AgInGa2As2S2 (space group Pmm2); ML-HSE06; estimated Eg: 0.89 eV
GeNI (space group C2/m); ML-HSE06; estimated Eg: 1.42 eV
Sr4CdSnSeS5 (space group R3m); ML-HSE06; estimated Eg: 1.88 eV
In8Al24O47Te (space group P1); ML-HSE06; estimated Eg: 2.94 eV
CaMgSe2 (space group I41/amd); ML-HSE06; estimated Eg: 3.09 eV
Ba4Ta6O19 (space group I23); ML-HSE06; estimated Eg: 3.43 eV
Cs2H(CH2) (space group Pnna); ML-HSE06; estimated Eg: 0.17 eV
Bi3MoO6Br3 (space group P21/m); ML-HSE06; estimated Eg: 1.96 eV
Pm4Sc8TeSe2S15 (space group Pmmm); ML-HSE06 (remark: 4f levels left out); estimated Eg: 1.41 eV
Rb4Bi3Si3O12Cl (space group P-1); ML-HSE06; estimated Eg: 4.88 eV
FrK2BO3 (space group Pmmn); ML-HSE06; estimated Eg: 4.02 eV
AuPN2 (space group I-42d); ML-HSE06; estimated Eg: 1.71 eV
Zn4GaFeN2O4 (space group P2_1); ML-HSE06; estimated Eg: 2.67 eV
Mg2Al2Se5 (space group P-3m1); ML-HSE06; estimated Eg: 2.13 eV
Cs2Mg3HfSe6 (space group P2_1/c); ML-DD-r2SCANH with spin-orbit coupling; estimated Eg: 3.13 eV
Li5Zn2N3 (space group R-3m); ML-G0W0 with spin-orbit coupling; estimated Eg: 2.07 eV
Cs3Ca2PbBr6Cl3 (space group C2/c); ML-HSE06; estimated Eg: 4.89 eV
BaB5O7F3 (space group Cmc2_1); ML-HSE06; estimated Eg: 8.57 eV
LiAcOS (space group P1); ML-DD-RSH-CAM with spin-orbit coupling; estimated Eg: 4.97 eV
C13H16N2O2S (space group P-1); ML-HSE06; estimated Eg: 3.93 eV
Ni12SnSb3 (space group P4/mmm); ML-HSE06; estimated Eg: 0.00 eV
C6H4V4O2Sn (space group P2_12_12_1); ML-HSE06; estimated Eg: 0.98 eV
NaLa12Sn2CrO24 (space group R3); ML-HSE06; estimated Eg: 4.13 eV
Ni(SnO)2(SO4)2 (space group P2_1/c); ML-HSE06; estimated Eg: 4.25 eV
Tl3Pb2USe6 (space group C2/m); ML-G0W0 with spin-orbit coupling; estimated Eg: 1.47 eV
GeMg3Be8Te12 (space group P1); ML-HSEsol; estimated Eg: 1.23 eV
Na3Ti2O2(PO4)2Cl (space group Fmm2); ML-HSE06; estimated Eg: 4.49 eV
Cs2NaPuBr6 (space group Fm-3m); ML-HSE06; estimated Eg: 3.50 eV
RuWO4N (space group P4_2/ncm); ML-HSE06; estimated Eg: 0.59 eV
Cs7Na3TlHg6I23 (space group R-3); ML-HSE06; estimated Eg: 2.45 eV
In2SbSe5 (space group P3m1); ML-HSE06; estimated Eg: 0.00 eV
TiGeN3Cl (space group R3); ML-GW (G0W0@r2SCAN); estimated Eg: 2.39 eV